Estimates, from a fitted model

Columns: ML-estimated thermal conductivity [W/(m K)]; ML-estimated Debye temperature [K]
PbTl4Cl6: 0.32, 124
As2Ta2O7: 2.6, 355
Ca2.958Mn0.003Fe0.099Ga0.01Al1.93Si3O12 (Ia-3d): 7.2, 818
ordered Al1.25In0.75O3: 9, 637
ScCu4B3O10: 3.4, 497
RuAgSb2: 9, 221
GaGeAs3: 3.5, 274
AlDy3O6: 3.8, 445
Cd0.94Cu0.06S: 4.1, 220
Mo3S4Br: 3.6, 266
SrIn2Ag3As2P6: 1.0, 261
Sn2Mn3Te6: 1.2, 151
CrSi0.75Ge0.25Te3: 1.1, 219
Mo2TlAlSe6: 1.4, 196
RbYTi2O6: 2.4, 521
Ba5Bi3: 0.9, 140
PtSrO3: 5.4, 356
AgSbSO: 0.60, 207
Y2BaS4: 1.9, 300
CeBiSe2O: 0.8, 196
Sb2Mn: 9, 246
As2PtSe5: 2.5, 188
Al2Sm2Lu2Si6O21: 3.4, 539
CuCaSO: 2.9, 328
Lu2Yb2Er2Ge6O21: 3.6, 422
Sn3Ge2Te6: 0.63, 154
CdTm2KSb3: 1.2, 182
PrSb12Ir4: 3.1, 247
SrH2O2 (P-3m1): 8, 335
Cu3NbS1.84Se2.16: 2.9, 264
Hf2Tb2S7: 1.0, 292
AgSb0.9B0.1Se2: 0.36, 154